Neural-network predictions (not calculations).

## monoclinic intermetallic BaPd₄Au₂ (P2₁/m, No. 11)
ML-r²SCAN results
plasma frequency along the direction where it is lowest: 2.6 eV

## monoclinic ordered In₀.₅Ga₀.₅CuSi₃Ge₃ (C2/m, No. 12)
ML-r²SCAN results
plasma frequency along the direction where it is lowest: 1.2 eV